Properties predicted by machine learning for known or invented materials (not simulated directly):

compound & space group & method & energy distance from the lowest conduction band to the next [eV] \\
\hline
Sm3TaO4S3 & Pna2_1 & ML-r²SCAN & 0.0 \\